Estimated by a model fitted to DFT

1. fcc Cu(100) grown on tetragonal K₂HgO₂(001): ML-predicted r²SCAN+rVV10 (remark: this method failed a lab check: work of separation) work of separation W_sep 0.42 J m-2
2. P-421m AgYTe2(001) on Fd-3m Ca2Ta2O7(110): ML-predicted r²SCAN+rVV10 work of separation W_sep 0.58 J m-2
3. bcc Li(110) grown on tetragonal Zr₃GeO₈(001): ML-predicted r²SCAN+rVV10 (remark: this method failed a lab check: work of separation) work of separation W_sep 1.69 J m-2
4. I4/mcm Co2B(110) on P-6m2 MoC(10-10): ML-predicted r²SCAN+rVV10 work of separation W_sep 5.42 J m-2
5. C2/m TaSb2(001) on I4/mmm TiH2(101): ML-predicted r²SCAN+rVV10 work of separation W_sep 2.35 J m-2
6. rhombohedral BaSiF₆(10-10) grown on cubic BeS(100): ML-predicted r²SCAN+rVV10 work of separation W_sep 0.57 J m-2
7. monoclinic Y₂Si₂O₇(110) grown on cubic Ag₂O(110): ML-predicted r²SCAN+rVV10 work of separation W_sep 1.31 J m-2
8. orthorhombic GeF₂(100) grown on hexagonal BeO(10-10): ML-predicted r²SCAN+rVV10 work of separation W_sep 0.54 J m-2
9. orthorhombic Sr₃GeO(100) grown on ferroelectric orthorhombic ZrO₂(110): ML-predicted r²SCAN+rVV10 work of separation W_sep 1.65 J m-2
10. I4/mcm Ta2Si(101) on Fm-3m LiF(100): ML-predicted r²SCAN+rVV10 (remark: this method failed a lab check: work of separation) work of separation W_sep 0.46 J m-2
11. hexagonal Zr(10-10) grown on B2 TiRe(110): ML-predicted r²SCAN+rVV10 work of separation W_sep 4.57 J m-2
12. P213 CoSi(100) on P-3m1 Ta2C(0001): ML-predicted r²SCAN+rVV10 work of separation W_sep 4.78 J m-2
13. Cmc21 Bi2GeO5(100) on P-3m1 Cs2PtC2(10-10): ML-predicted r²SCAN+rVV10 work of separation W_sep 0.39 J m-2
14. P63/mmc Hf2S(0001) on F-43m CdS(110): ML-predicted r²SCAN+rVV10 (remark: this method failed a lab check: work of separation) work of separation W_sep 2.85 J m-2
15. tetragonal NbPd₃(112) grown on cubic LaRh₂(110): ML-predicted r²SCAN+rVV10 work of separation W_sep 3.42 J m-2
16. δ-Ni₂Si(001) grown on hexagonal WC(11-20): ML-predicted r²SCAN+rVV10 work of separation W_sep 4.96 J m-2